Al<sub>8</sub>Rh has an ML-estimated stiffness coefficient C12 of 62 GPa.